Surrogate-model predictions

{"compound": "InP(100) grown on RbO(001)", "method": "estimated r2SCAN+rVV10", "W_sep [J/m2]": 0.34}
{"compound": "MgGeAs2(110) grown on Bi2GeO5(110)", "method": "estimated r2SCAN+rVV10", "W_sep [J/m2]": 1.43}
{"compound": "YB6(111) grown on V2AlC(0001)", "method": "estimated r2SCAN+rVV10", "W_sep [J/m2]": 4.44}
{"compound": "Ti3B4(001) grown on LuPO4(100)", "method": "estimated r2SCAN+rVV10", "remark": "this method failed a lab check: work of separation", "W_sep [J/m2]": 1.22}
{"compound": "tetragonal YSi2(001) grown on GaSb(100)", "method": "estimated r2SCAN+rVV10", "remark": "this method failed a lab check: work of separation", "W_sep [J/m2]": 1.32}
{"compound": "Cs2PtC2(10-10) grown on TiO2(112) (I41/amd)", "method": "estimated r2SCAN+rVV10", "W_sep [J/m2]": 0.46}
{"compound": "Ba2CaWO6(112) grown on ZnSe(110)", "method": "estimated r2SCAN+rVV10", "W_sep [J/m2]": 0.87}
{"compound": "Hf2Si(101) grown on NbB(001)", "method": "estimated r2SCAN+rVV10", "W_sep [J/m2]": 4.51}
{"compound": "TiS3(001) grown on B(11-20)", "method": "estimated r2SCAN+rVV10", "W_sep [J/m2]": 2.44}
{"compound": "Nb2C(201) grown on LaPd3(100)", "method": "estimated r2SCAN+rVV10", "W_sep [J/m2]": 4.1}
{"compound": "I-42d ZnSnSb2(101) on F-43m InSb(110)", "method": "estimated r2SCAN+rVV10", "W_sep [J/m2]": 0.84}
{"compound": "Ti3AlC2(0001) grown on ZrMo2(110)", "method": "estimated r2SCAN+rVV10", "W_sep [J/m2]": 3.81}
{"compound": "BaMoO4(001) grown on AgAuF4(100)", "method": "estimated r2SCAN+rVV10", "W_sep [J/m2]": 0.51}
{"compound": "Sb2Se3(100) grown on Cu2S(100)", "method": "estimated r2SCAN+rVV10", "W_sep [J/m2]": 0.5}
{"compound": "LuPd(110) grown on Co2AlSi2(0001)", "method": "estimated r2SCAN+rVV10", "W_sep [J/m2]": 3.25}
{"compound": "Fe3O4(111) grown on Si(111)", "method": "estimated r2SCAN+rVV10", "remark": "this method failed a lab check: work of separation", "W_sep [J/m2]": 2.45}
{"compound": "BaMoO3(100) grown on NbC(100)", "method": "estimated r2SCAN+rVV10", "W_sep [J/m2]": 1.56}
{"compound": "I4/mmm In(001) on P63/mmc Hf2S(10-12)", "method": "estimated r2SCAN+rVV10", "W_sep [J/m2]": 2.62}
{"compound": "TiSe(10-10) grown on MgWO4(11-1)", "method": "estimated r2SCAN+rVV10", "remark": "this method failed a lab check: work of separation", "W_sep [J/m2]": 1.13}
{"compound": "LiF(100) grown on CsCl(100)", "method": "estimated r2SCAN+rVV10", "W_sep [J/m2]": 0.19}
{"compound": "I4/mmm Gd2BiO2(001) on P6/mmm TiB2(10-12)", "method": "estimated r2SCAN+rVV10", "W_sep [J/m2]": 2.72}
{"compound": "Ga(010)/β-NaFeO2-type LiGaO2(010) stack", "method": "estimated r2SCAN+rVV10", "remark": "this method failed a lab check: a work of adhesion's change between two substrates", "W_sep [J/m2]": 1.25}
{"compound": "Mo2C(010) grown on PdCoO2(01-12)", "method": "estimated r2SCAN+rVV10", "W_sep [J/m2]": 3.32}
{"compound": "Au(111) grown on Ba2PbO4(001)", "method": "estimated r2SCAN+rVV10", "remark": "this method failed a lab check: work of separation", "W_sep [J/m2]": 0.77}